Estimates for ideal, clean interfaces

[ML-estimated r2SCAN+rVV10] aluminum (111) [Fm-3m] on a RuGe (100) [P2_13] substrate (remark: this method failed a lab check: work of separation): work of separation = 3.07 J/m²
[ML-estimated r2SCAN+rVV10] indium (001) [I4/mmm] on a thallium indium diselenide (100) [I4/mcm] substrate (remark: this method failed a lab check: work of separation): work of separation = 0.34 J/m²
[ML-estimated r2SCAN+rVV10] Mn2Au (001) [I4/mmm] on a Pt2Ge (10-11) [P-62m] substrate: work of separation = 3.67 J/m²
[ML-estimated r2SCAN+rVV10] zirconium nitride (100) [Fm-3m] on a lanthanum oxytelluride (101) [I4/mmm] substrate (remark: this method failed a lab check: work of separation): work of separation = 0.82 J/m²
[ML-estimated r2SCAN+rVV10] zirconium disilicide (010) [Cmcm] on a calcium metaantimonate (10-12) [P-31m] substrate (remark: this method failed a lab check: work of separation): work of separation = 3.02 J/m²
[ML-estimated r2SCAN+rVV10] iridium (111) bonded to hafnium nitride (001) (remark: this method has passed no lab check, and failed one on pairs that react): work of separation = 4.35 J/m²
[ML-estimated r2SCAN+rVV10] rhodium (001) bonded to Al-ended Ta2AlC (0001) (remark: this method has passed no lab check, and failed one on pairs that react): work of separation = 5.67 J/m²
[ML-estimated r2SCAN+rVV10] V2GaC (0001) [P6_3/mmc] on a rubidium auride (110) [Pm-3m] substrate (remark: this method failed a lab check: work of separation): work of separation = 1.64 J/m²
[ML-estimated r2SCAN+rVV10] gold (100) [Fm-3m] on a zinc germanium phosphide (100) [I-42d] substrate (remark: this method failed a lab check: work of separation): work of separation = 1.74 J/m²
[ML-estimated r2SCAN+rVV10] silicon diselenide (110) [Ibam] on a zinc germanium arsenide (100) [I-42d] substrate: work of separation = 0.24 J/m²
[ML-estimated r2SCAN+rVV10] LuIr2 (111) [Fd-3m] on a nickel carbide (01-12) [R-3c] substrate: work of separation = 4.57 J/m²
[ML-estimated r2SCAN+rVV10] titanium aluminide (001) [P4/mmm] on a sodium chloride (100) [Fm-3m] substrate (remark: this method failed a lab check: work of separation): work of separation = 0.37 J/m²
[ML-estimated r2SCAN+rVV10] platinum (111) [Fm-3m] on a lanthanum copper oxyselenide (100) [P4/nmm] substrate (remark: this method failed a lab check: work of separation): work of separation = 1.64 J/m²
[ML-estimated r2SCAN+rVV10] yttrium disilicide (11-20) [P6/mmm] on a FeCo (110) [Pm-3m] substrate: work of separation = 3.18 J/m²
[ML-estimated r2SCAN+rVV10] gallium oxide (0001) [R-3c] on a potassium bismuth sulfide (10-14) [R-3m] substrate: work of separation = 1.05 J/m²
[ML-estimated r2SCAN+rVV10] P3221 CaIr2P2(10-10) on I4/mmm Sr4As2O(001): work of separation = 1.66 J/m²